Ta₂BaSi₂ (I4/mmm) was studied in ML-DFT (r2SCAN), where its specific isochoric heat capacity c_v at T = 298 K equals 0.21 J/(g K).

Rb2Ti(IO3)6 (R-3) was studied in ML-DFT (r2SCAN), where its specific isochoric heat capacity c_v at T = 298 K equals 0.42 J/(g K).

FeCuAgTeRu₂Se₁₂ (P1) was studied in ML-DFT (r2SCAN), where its specific isochoric heat capacity c_v at T = 298 K equals 0.28 J/(g K).

Within ML-r²SCAN+U, Cr₃AuO₈ (C2/m) is found to have a specific isochoric heat capacity c_v at T = 298 K of 0.44 J/(g K).